Surrogate-model predictions

When the (B_La + S_O) complex in A-type lanthanum oxide is calculated with estimated HSE06, the binding energy (positive if they attract) (B_La(-3) + S_O(0) → B_La–S_O(-3)) is 1.45 eV.

When interstitial Li next to interstitial N in α-Al2O3 (R-3c) is calculated with surrogate HSE06, the binding energy (positive if they attract) (Fermi level at mid-gap) is 1.04 eV.

When Cd on In's site next to Y on In's site in zinc-blende InP (F-43m) is calculated with estimated HSE06, the binding energy (positive if they attract) (Fermi level at mid-gap) is 0.01 eV.

When the (C_Hf + F_i) complex in m-hafnium oxide is calculated with ML-predicted HSE06, the binding energy (positive if they attract) (C_Hf(0) + F_i(-1) → C_Hf–F_i(-1)) is 1.11 eV.

When Sr on Ga's site next to a vacancy of Ga in wurtzite GaN (P63mc) is calculated with ML-HSE06, the binding energy (positive if they attract) (Sr_Ga(-1) + v_Ga(-2) → Sr_Ga–v_Ga(-3)) is 0.09 eV.

When the (Sb_Si + K_i) complex in 4H-silicon carbide (P63mc) is calculated with ML-HSE06, the binding energy (positive if they attract) (Fermi level at the valence band's top) is -0.41 eV.

When Zn on Si's site next to interstitial Mn in diamond cubic Si (Fd-3m) is calculated with surrogate HSE06, the binding energy (positive if they attract) (Zn_Si(-2) + Mn_i(+1) → Zn_Si–Mn_i(-1)) is 1.5 eV.

We ran ML-predicted HSE06 on the (Sr_Mo + Ti_Mo) complex in molybdenite (molybdenum disulfide) (P63/mmc) and found that its binding energy (positive if they attract) (Sr_Mo(0) + Ti_Mo(-1) → Sr_Mo–Ti_Mo(-1)) is 0.94 eV.